Estimated by a model fitted to DFT

Within estimated HSE06, an interstitial O atom as a nearest neighbour of substitutional In on the Hf site in polar orthorhombic HfO2 is found to have a binding energy of the pair in charge state -1 of 0.18 eV.
A complex of a single Sn atom replacing Si and substitutional O on the Si site at nearest-neighbour separation in 4H-SiC was studied in estimated HSE06, where its binding energy for E_F pinned at the conduction band's bottom equals 0.67 eV.